Estimated by a model fitted to DFT

According to surrogate HSE06, a defect pair of Be in an interstitial position and Hf-site Ti in monoclinic HfO2 (P2_1/c) (remark: shallow levels aren't counted) has a transition level ε(2-/-) measured from the VBM of 5.35 eV.
At the ML-HSE06 level, a defect pair of Cr in an interstitial position and Zr-site Ca in monoclinic ZrO2 (remark: shallow levels aren't counted) shows a transition level ε(2-/-) measured from the VBM of 4.42 eV.
At the ML-estimated HSE06 level, a defect pair of Na in an interstitial position and O-site C in beta-Ga2O3 (C2/m) (remark: shallow levels aren't counted) shows a transition level ε(+/3+) measured from the VBM of 1.96 eV.
At the surrogate HSE06 level, a defect pair of Cr in an interstitial position and Al-site In in sapphire (Al2O3) (remark: shallow levels aren't counted) shows a transition level ε(-/0) measured from the VBM of 7 eV.